{"compound": "Al(110) (Fm-3m) grown on Sr3SnO(110) (Pm-3m)", "method": "ML-r²SCAN+rVV10", "remark": "this method failed a lab check", "work of separation per unit area [J/m^2]": 1.1}
{"compound": "Mo2B(211) (I4/mcm) grown on In4Te3(010) (Pnnm)", "method": "ML-r²SCAN+rVV10", "remark": "this method failed a lab check", "work of separation per unit area [J/m^2]": 1.6}
{"compound": "Zr(0001) (P63/mmc) grown on MgTe(10-10) (P63mc)", "method": "ML-r²SCAN+rVV10", "remark": "this method failed a lab check", "work of separation per unit area [J/m^2]": 1.5}
{"compound": "TcP3(100) (Pnma) grown on KPrO2(10-14) (R-3m)", "method": "ML-r²SCAN+rVV10", "remark": "this method failed a lab check", "work of separation per unit area [J/m^2]": 0.8}